Machine-learning estimates, not calculations

When lanthanum diffusing interstitially in zinc-blende aluminum arsenide (q=+3) is calculated with estimated r²SCAN, the migration barrier is 1.55 eV.